Machine-learning estimates, not calculations

1. β-Si3N4, single Mn interstitial next to one Si atom in place of a host N atom: ML-HSE06 complex binding energy, Si_N(-1) + Mn_i(0) → Si_N–Mn_i(-1) 0.93 eV